Neural-network predictions for possibly hypothetical materials (not first-principles results):

crystal, space group, method, remark, result
CrBr3 homobilayer, -, ML-r2SCAN+rVV10, this method failed a lab check, energy per unit area required to separate the layers 0.20 J/m^2
Sr3Cd4Pb3Cl6O7, Cm, ML-r²SCAN, -, predicted bandgap 2.8 eV